# Predictions of a model fitted to DFT

We ran ML-r²SCAN on one vanadium and one germanium atom with their lattice sites swapped in V5Ge2B (I4/mcm) (charge: 0) and found that its defect formation energy E_form of a closely spaced antisite pair is 2.5 eV.
We ran ML-HSE06 with spin–orbit coupling on an In0.125Al0.375Ga0.5As0.625P0.375/AlGaAs (Al fraction 0.3125) heterostructure (substrate: AlAs0.625Sb0.375(001)) (remark: this method failed a lab check) and found that its conduction band offset of Al0.3125Ga0.6875As with respect to In0.125Al0.375Ga0.5As0.625P0.375 is -0.2 eV.